Task: estimate the ML-r2SCAN result for C4H6N14Ni (P-1, no. 2) (remark: without LO-TO splitting).
Answer: highest phonon wavenumber at q = 0 (without LO–TO splitting) 3483 1/cm

Q: What does ML-r²SCAN+U+rVV10 give for NiSr(SrH)2 (C2/c, no. 15) (remark: without LO-TO splitting)?
A: The highest phonon wavenumber at q = 0 (without LO–TO splitting) is 920 1/cm.

Task: estimate the ML-r²SCANh result for the barium indium gallium selenide BaInGaSe4 (I-4, no. 82) (remark: without LO-TO splitting).
Answer: highest phonon wavenumber at q = 0 (without LO–TO splitting) 260 1/cm

Q: What does ML-r2SCAN give for C10H14O2 (P2_1/c, no. 14) (remark: without LO-TO splitting)?
A: The highest phonon wavenumber at q = 0 (without LO–TO splitting) is 3195 1/cm.

Task: estimate the ML-r2SCAN result for NaLi2MnTc2O12 (P-1, no. 2) (remark: without LO-TO splitting).
Answer: highest phonon wavenumber at q = 0 (without LO–TO splitting) 1006 1/cm

Q: What does ML-r²SCANh give for the barium tantalum bismuth oxide Ba7Ta6Bi2O19 (Pmn2_1, no. 31) (remark: without LO-TO splitting)?
A: The highest phonon wavenumber at q = 0 (without LO–TO splitting) is 835 1/cm.

Q: What does ML-r²SCAN+rVV10 give for Pb4Te2SeS (P2/m, no. 10) (remark: without LO-TO splitting)?
A: The highest phonon wavenumber at q = 0 (without LO–TO splitting) is 156 1/cm.

Q: What does ML-r2SCAN give for the vanadium chromium carbide VCr2C2 (Cmc2_1, no. 36) (remark: without LO-TO splitting)?
A: The highest phonon wavenumber at q = 0 (without LO–TO splitting) is 727 1/cm.

Q: What does ML-r²SCAN+U give for Mg9TaTi7FeO24 (P2_1/c, no. 14) (remark: without LO-TO splitting)?
A: The highest phonon wavenumber at q = 0 (without LO–TO splitting) is 726 1/cm.

Task: estimate the ML-r²SCAN+rVV10 result for the mercury cadmium sulfide HgCd3S4 (P-43m, no. 215) (remark: without LO-TO splitting).
Answer: highest phonon wavenumber at q = 0 (without LO–TO splitting) 286 1/cm

Q: What does ML-r2SCAN give for the magnesium hafnium fluoride MgHfF6 (P2_1/c, no. 14) (remark: without LO-TO splitting)?
A: The highest phonon wavenumber at q = 0 (without LO–TO splitting) is 655 1/cm.

Q: What does ML-r²SCAN+rVV10 give for K6LiMoAsS10 (R3m) (remark: without LO-TO splitting)?
A: The highest phonon wavenumber at q = 0 (without LO–TO splitting) is 495 1/cm.

Q: What does ML-r2SCAN give for the barium strontium magnesium phosphide Ba3Sr21Mg8P4 (Pmc2_1, no. 26) (remark: without LO-TO splitting)?
A: The highest phonon wavenumber at q = 0 (without LO–TO splitting) is 243 1/cm.

Q: What does ML-r2SCAN give for Ge2Pd(SeO4)2 (Cmmm) (remark: without LO-TO splitting)?
A: The highest phonon wavenumber at q = 0 (without LO–TO splitting) is 879 1/cm.

Q: What does ML-HSE06 give for the rubidium beryllium oxide Rb2BeO2 (C2/m, no. 12) (remark: without LO-TO splitting)?
A: The highest phonon wavenumber at q = 0 (without LO–TO splitting) is 1184 1/cm.

Task: estimate the ML-r2SCAN result for GdP (Fm-3m) (remark: without LO-TO splitting).
Answer: highest phonon wavenumber at q = 0 (without LO–TO splitting) 201 1/cm

Q: What does ML-r2SCAN give for CaCsLaSe3 (P21/m) (remark: without LO-TO splitting)?
A: The highest phonon wavenumber at q = 0 (without LO–TO splitting) is 214 1/cm.

Q: What does ML-r²SCAN+rVV10 give for C8H8N6NiS2 (P2_1/c, no. 14) (remark: without LO-TO splitting)?
A: The highest phonon wavenumber at q = 0 (without LO–TO splitting) is 3403 1/cm.

Task: estimate the ML-r2SCAN result for the titanium tin tungsten oxide Ti15Sn4WO40 (P1, no. 1) (remark: without LO-TO splitting).
Answer: highest phonon wavenumber at q = 0 (without LO–TO splitting) 818 1/cm

Task: estimate the ML-r²SCAN+rVV10 result for Cs4Cu2HgGeTe4S6 (P-1) (remark: without LO-TO splitting).
Answer: highest phonon wavenumber at q = 0 (without LO–TO splitting) 405 1/cm

Task: estimate the ML-r²SCAN+rVV10 result for NaLa6FeI12 (C2221) (remark: without LO-TO splitting).
Answer: highest phonon wavenumber at q = 0 (without LO–TO splitting) 202 1/cm

Task: estimate the ML-r2SCAN result for BaGaGeH (P3m1, no. 156) (remark: without LO-TO splitting).
Answer: highest phonon wavenumber at q = 0 (without LO–TO splitting) 1250 1/cm

Task: estimate the ML-r2SCAN result for the rubidium lithium zirconium oxide Rb2Li14Zr3O14 (Immm, no. 71) (remark: without LO-TO splitting).
Answer: highest phonon wavenumber at q = 0 (without LO–TO splitting) 750 1/cm

Task: estimate the ML-r2SCAN result for the hafnium tin oxide HfSn6O8 (R-3, no. 148) (remark: without LO-TO splitting).
Answer: highest phonon wavenumber at q = 0 (without LO–TO splitting) 663 1/cm